Estimated by a model fitted to DFT

With surrogate HSE06, we obtain for Si on O's site next to Sr on Zr's site in monoclinic ZrO2 [P21/c] (remark: shallow levels aren't counted) an ε(-/2-) − Ev of 3.42 eV. With surrogate HSE06, we obtain for a complex of a substitutional Mo impurity at the Zn site and an interstitial C atom in wurtzite ZnO (remark: shallow levels aren't counted) an ε(3+/2+) − Ev of 0.68 eV. Calculations on a complex of a substitutional Au impurity at the Si site and a substitutional Ga impurity at the Si site in 4H-SiC [P6_3mc, #186] with ML-HSE06 (remark: shallow levels aren't counted) yield an ε(2-/3-) − Ev of 2.32 eV. Calculations on a complex of a substitutional Cd impurity at the Sn site and an interstitial Cr atom in alpha-SnO with ML-HSE06 (remark: shallow levels aren't counted) yield an ε(2+/+) − Ev of 0.04 eV.